Rough figures, taken from calculations and perturbed at random

Crystal & Symmetry & System & Functional & Result \\
\hline
diamond-cubic Ge & Fd-3m & N_Ge-N_Ge complex & approximate HSE06 & binding energy, neutral complex from neutral partners 2.28 eV \\
α-quartz SiO2 & - & nearest-neighbor pair of Mg replacing a Si atom and a C_O substitution & approximate HSE06 & location of ε(-1/-2) above the valence band edge 5.5 eV \\
B1 MgO & - & nearest-neighbor pair of lithium in place of one magnesium atom and gallium in place of one magnesium atom & approximate HSE06 & 0/-2 level, VBM-referenced 5.62 eV \\
zinc-blende AlAs & - & vacancy-assisted Ga on Al sites (with V_Al) in charge state -3 & approximate r2SCAN & migration barrier (in all three dimensions) 2.56 eV \\